These calculated values have been blurred a little, so none is exact

Within approximate HSE06, Si_Hf–Ti_Hf in hafnium(IV) oxide (HfO2) (Pca21) (remark: Si_Hf–Ti_Hf(-4) may not be converged) is found to have an E(4−/3−) - E_VBM of 5.51 eV.